Machine-learning estimates, not calculations

crystal, theory, remark, W_sep [J/m2]
Pbam Y4C5(010) on Fm-3m Al(111), ML-predicted r2SCAN+rVV10, -, 2.2
CuGaO2(01-12)/CdTe(110) interface, ML-predicted r2SCAN+rVV10, -, 0.4
CaIn2P2(0001)/SrCl2(110) interface, ML-predicted r2SCAN+rVV10, -, 0.6
C2/m Ni3Sn4(001) on Fddd InOF(101), ML-predicted r2SCAN+rVV10, this method failed a lab check: work of separation, 1
La10Si8O3(10-10)/FeSe2(010) interface, ML-predicted r2SCAN+rVV10, this method failed a lab check: work of separation, 1.9
ZrS3(001)/LiCl(100) interface, ML-predicted r2SCAN+rVV10, -, 0.2
Na(100)/K(110) interface, ML-predicted r2SCAN+rVV10, -, 0.3
Au(111) on AlPO4(10−12) (berlinite structure), ML-predicted r2SCAN+rVV10, this method failed a lab check: a work of adhesion's change between two substrates, 0.3